Formula	Symmetry	Method	cV(298 K) [J/g·K]
La4Ag4N4Se3Ta	P4mm	ML-r2SCAN	0.248
BaGd2O4	Fd-3m	ML-r2SCAN	0.287
Cs3Mn3WSe6O27	P21	ML-r2SCAN	0.439
As2VO4	I41/amd	ML-r²SCAN+U	0.514